Surrogate-model predictions

Crystal  Symmetry  Case  Method  Remark  Result
2H-WSe2  P63/mmc  Al on W's site next to a vacancy of Se  ML-predicted HSE06 hybrid DFT  shallow levels aren't counted  (-2/-3) charge transition level below the CBM 0.35 eV
theta-Al2O3  C2/m  vacancy-copper pair (Va_Al–Cu_i)  ML-predicted HSE06 hybrid DFT  shallow levels aren't counted  (+2/+1) charge transition level below the CBM 5.93 eV
4H-SiC  -  indium-nitrogen pair (In_C–N_C)  surrogate HSE06 hybrid DFT  -  binding energy of the complex (positive = bound) for In_C[-1] + N_C[+1] ⇌ (In_C-N_C)[0] 0.82 eV
Sc2O3  Ia-3  Va_Sc-mediated B_Sc diffusion, bixbyite, triply negative  estimated r2SCAN meta-GGA  -  migration barrier 2.26 eV
diamond cubic Si  Fd-3m  Pd on Si's site next to Pd on Si's site  ML-estimated HSE06 hybrid DFT  -  binding energy of the complex (positive = bound) for Fermi level in the middle of the gap 1.27 eV
BAs  F-43m  migration of the tantalum interstitial, zinc-blende, triply positive  surrogate HSE06 hybrid DFT  -  migration barrier 2.26 eV
cubic diamond (C)  -  sulfur-tellurium pair (S_C–Te_C)  ML-HSE06 hybrid DFT  -  binding energy of the complex (positive = bound) for neutral defects 2.71 eV
ZrO2  P21/c  Ni migration by the vacancy mechanism, monoclinic, on Zr's site, paired with a vacancy of Zr, charge -2  ML-r2SCAN meta-GGA  -  migration barrier 2.87 eV
InGaZnO4  P2/m  tin-strontium pair (Sn_Ga–Sr_In), an ordered alloy  estimated HSE06 hybrid DFT  shallow levels aren't counted  (+1/0) charge transition level below the CBM 2.78 eV
wurtzite AlN  P6_3mc  phosphorus-titanium pair (P_N–Ti_Al)  surrogate HSE06 hybrid DFT  shallow levels aren't counted  (+2/+1) charge transition level above the VBM 0.22 eV
HfO2  P2_1/c  migration of the phosphorus interstitial, monoclinic, singly positive  surrogate r2SCAN meta-GGA  -  migration barrier 2.32 eV
ZnSe  F-43m  migration of the cobalt interstitial, zinc-blende, singly positive  surrogate r2SCAN meta-GGA  -  migration barrier 0.38 eV